Machine-learning estimates, not calculations

monoclinic hafnia, vacancy–La defect pair (VHf–LaHf)
functional: estimated HSE06
complex binding energy for Fermi energy at mid-gap (> 0 is attractive): -0.21 eV